Learned estimates of DFT results for possibly hypothetical materials (not first-principles results):

ML-r²SCAN+rVV10 run on LaAlO3(100) (Pm-3m) on a BaSnO3(110) (Pm-3m) substrate, lattice match 2 (remark: this method failed a lab check) finished: work per unit area to separate the interface into two free surfaces = 2.37 J m-2
ML-r²SCAN+rVV10 run on MoP2(010) (Cmc2_1) on a ZnAl2Se4(001) (I-4) substrate (remark: this method failed a lab check) finished: work per unit area to separate the interface into two free surfaces = 0.59 J m-2
ML-r²SCAN+rVV10 run on R-3m MoB2(10-14) on Pnma Sr3GeO(100) (remark: this method failed a lab check) finished: work per unit area to separate the interface into two free surfaces = 1.41 J m-2
ML-r²SCAN+rVV10 run on K2HgO2(001) (I4/mmm) on a TiB2(0001) (P6/mmm) substrate (remark: this method failed a lab check) finished: work per unit area to separate the interface into two free surfaces = 1.34 J m-2
ML-r²SCAN+rVV10 run on KF(100) (Fm-3m) on a SnO2(100) (P4_2/mnm) substrate, lattice match 2 (remark: this method failed a lab check) finished: work per unit area to separate the interface into two free surfaces = 0.34 J m-2
ML-r²SCAN+rVV10 run on TaBO4(100) (I4_1/amd) on a Cu2O(110) (Pn-3m) substrate, lattice match 2 (remark: this method failed a lab check) finished: work per unit area to separate the interface into two free surfaces = 1.04 J m-2
ML-r²SCAN+rVV10 run on CaSe(100) (Fm-3m) on a Sb2TeSe2(0001) (R3m) substrate, lattice match 2 (remark: this method failed a lab check) finished: work per unit area to separate the interface into two free surfaces = 0.30 J m-2
ML-r²SCAN+rVV10 run on PbTi3O7(001) (P2_1/m) on a TlBr(110) (Pm-3m) substrate (remark: this method failed a lab check) finished: work per unit area to separate the interface into two free surfaces = 0.57 J m-2
ML-r²SCAN+rVV10 run on ScPd3(100) (Pm-3m) on a Rb2Se(110) (Fm-3m) substrate (remark: this method failed a lab check) finished: work per unit area to separate the interface into two free surfaces = 1.03 J m-2
ML-r²SCAN+rVV10 run on Pmn21 Ag3AsS4(010) on R-3m KPrTe2(10-14) (remark: this method failed a lab check) finished: work per unit area to separate the interface into two free surfaces = 0.50 J m-2
ML-r²SCAN+rVV10 run on PtSb(10-10) (P6_3/mmc) on a Bi4Ge3O12(100) (I-43d) substrate (remark: this method failed a lab check) finished: work per unit area to separate the interface into two free surfaces = 0.69 J m-2
ML-r²SCAN+rVV10 run on RbHgF3(110) (Pm-3m) on a HfSe2(0001) (P-3m1) substrate (remark: this method failed a lab check) finished: work per unit area to separate the interface into two free surfaces = 0.29 J m-2